* Gd2VO6 [C2/c]: ML-r²SCAN and HSE06 high-frequency dielectric constant 4.33
* Na2Zn3SiPbO8 [#8]: ML-HSE06, on the structure from r²SCAN+U high-frequency dielectric constant 3.29
* Li2S·5H2O [#63]: ML-HSE06 hybrid DFT high-frequency dielectric constant 2.51
* CuW2O7 [#15]: ML-HSE06 hybrid DFT high-frequency dielectric constant 4.66
* BaCa2Al2N4 [#52]: ML-r2SCAN meta-GGA r2SCAN high-frequency relative permittivity 5.36
* K2HgGeSe4 [Pmn21]: ML-r2SCAN meta-GGA r2SCAN high-frequency relative permittivity 5.43
* Al2SiO5 [#139]: ML-HSE06 hybrid DFT high-frequency dielectric constant 2.77
* Na2Ce3GdAs2O12 [#9]: ML-r²SCAN+U and HSE06 high-frequency dielectric constant 3.62
* Th5N4H8 [C2/c]: ML-r2SCAN meta-GGA r2SCAN high-frequency relative permittivity 7.30
* C7H6BrNO [#1]: ML-r2SCAN meta-GGA r2SCAN high-frequency relative permittivity 2.97
* NaSbSeS [R3m]: ML-r2SCAN meta-GGA high-frequency dielectric constant 9.9
* Rb2Cu2ThS4 [C2/m]: ML-r2SCAN meta-GGA high-frequency dielectric constant 5.36
* manganese(II) orthovanadate [#82]: ML-r²SCAN+U and HSE06 high-frequency dielectric constant 4.54
* ZnGa2Te3Se [#1]: ML-r²SCAN and r²SCAN+rVV10 high-frequency dielectric constant 8.5
* CsSeH·H2Se [Cmc21]: ML-HSE06 hybrid DFT high-frequency dielectric constant 3.11
* Ra2CeO4 [#55]: ML-r2SCAN meta-GGA r2SCAN high-frequency relative permittivity 4.27
* SrMnF6 [#163]: ML-HSE06 hybrid DFT high-frequency dielectric constant 2.26
* Ca3Ga2N4 [#15]: ML-r2SCAN meta-GGA high-frequency dielectric constant 5.67
* Y2CoSnO6 [#14]: ML-HSE06 hybrid DFT high-frequency dielectric constant 4.09
* RaY2PdO5 [P4/mbm]: ML-r²SCAN+U and HSE06 high-frequency dielectric constant 4.68
* B2Al3As5 [#36]: ML-r²SCANh high-frequency dielectric constant 9.0
* Fe3VO7 [#63]: ML-HSE06, on the structure from r²SCAN+U high-frequency dielectric constant 5.96
* Tl8Ni4BrCl7F8 [Ccc2]: ML-HSE06 hybrid DFT high-frequency dielectric constant 3.82
* ErMoO4I [#2]: ML-HSE06 hybrid DFT high-frequency dielectric constant 4.05